Approximate values from a learned model:

When MnCa2Zn in Fm-3m is calculated with ML-r2SCAN, the transverse contraction ratio is 0.238.